Estimates for ideal, clean interfaces

Compound, Method, Remark, Work of separation [J/m²]
NbN(10-11) [P-6m2] on top of TaSb2(20-1) [C2/m], ML-r2SCAN+rVV10, -, 2.6
Pm-3m YPd3(100) on Fm-3m LiF(100), ML-r2SCAN+rVV10, this method failed a lab check: work of separation, 0.79
ZrSi(111) [Cmcm] on top of TaB2(10-11) [P6/mmm], ML-r2SCAN+rVV10, -, 2.45
ZnGa2O4(100) [Fd-3m] on top of RbMnF3(100) [Pm-3m], ML-r2SCAN+rVV10, -, 1.48